| Formula | Space group | Method | Result |
|---|---|---|---|
| N16F15 | P-1 | ML-r2SCAN+rVV10 | elastic constant (C12) 10 GPa |
| tetragonal CaPd4Au2 | I4/mmm | ML-r²SCAN | highest plasma frequency 4.58 eV |